These calculated values have been blurred a little, so none is exact

approximate DFT-HSE06 predicts that Al on Hf's site next to Ti on Hf's site in HfZrO4 (Pc) (an ordered alloy) (remark: Al_Hf–Ti_Hf can rearrange into a lower defect) has a binding energy E_b for (Al_Hf-Ti_Hf)^{2-} formed from Al_Hf^{-} + Ti_Hf^{-} (> 0 is attractive) of -0.13 eV.
approximate DFT-HSE06 gives the (Ca_Al–Si_Al) defect complex in corundum (Al2O3) a (+/0) defect level above the top of the valence band of 0.94 eV.
approximate DFT-HSE06 gives Li on Ga's site next to S on O's site in beta-Ga2O3 (C2/m) (remark: Li_Ga–S_O(+4) has rearranged away from the named sites) a binding energy E_b for E_F at midgap (> 0 is attractive) of 2.27 eV.
approximate DFT-r2SCAN gives vanadium migration by the interstitial mechanism in BeO (P63mc) (wurtzite, charge +2, unpaired electrons: 3) an energy barrier for migration within the (0 0 1) plane of 1.92 eV.